At the ML-DFT-r2SCAN level, monoclinic KGdThTe₆ (potassium gadolinium thorium telluride) in C2/c shows a valence-band hole effective mass of 1.45 mₑ. According to ML-r²SCAN+rVV10, orthorhombic KSmSiS₄ in P2₁2₁2₁ has a valence-band hole effective mass of 1.56 mₑ. According to ML-DFT-r2SCAN, triclinic GeNb₂O₇ in P1 has a valence-band hole effective mass of 4.6 mₑ. At the ML-DFT-r2SCAN level, rhombohedral Rb₂Ti₃OH₁₂ in R3̄m shows a valence-band hole effective mass of 1.67 mₑ.